Approximate values: calculated results with some random noise added.

The approximate r²SCAN data give the transition level above valence band (+1/0) for the ($\mathrm{Ti_{Hf}}$ + $\mathrm{H_{i}}$) complex in ferroelectric orthorhombic hafnia as 2.89 eV.
When the $\mathrm{Ti_{Ga}}$ defect in beta-gallium(III) oxide is treated with approximate r²SCAN, the transition level above valence band (+1/0) is about 2.9 eV.
In this work, the transition level above valence band (-2/-4) for Si on Al's site next to Zn on Al's site in α-Al2O3 (R-3c) (remark: some electrons of Si_Al–Zn_Al(-4) may be the host's own; Si_Al–Zn_Al(-4) may not be converged) at the approximate r²SCAN level is 6.95 eV.
Result for Li on Ga's site next to Mn on Ga's site in wurtzite GaN (P63mc), approximate r²SCAN level, transition level above valence band (-2/-3): 2.46 eV.
If you need the transition level above valence band (0/-1) for Zn on Ga's site next to Zn on Ga's site in zinc-blende GaP (F-43m), approximate HSE06 gives about -0.07 eV.
The approximate HSE06 data give the transition level above valence band (+5/+3) for the ($\mathrm{C_{O}}$ + $\mathrm{N_{O}}$) complex in α-aluminum oxide (remark: C_O–N_O(+5) may not be converged; the host may rearrange around C_O–N_O(+3)) as 1.2 eV.
When the ($\mathrm{V_{Si}}$ + $\mathrm{V_{Si}}$) complex in 4H-silicon carbide (remark: v_Si–v_Si(-1) can rearrange into a lower defect; v_Si–v_Si(-2) can rearrange into a lower defect; the host may rearrange around v_Si–v_Si(-1)) is treated with approximate HSE06, the transition level above valence band (-1/-2) is 2.24 eV.
Note that the approximate HSE06 transition level above valence band (+1/0) for the ($\mathrm{Sc_{Al}}$ + $\mathrm{N_{i}}$) complex in wurtzite aluminum nitride (P6$_{3}$mc, no. 186) is about 1.89 eV.
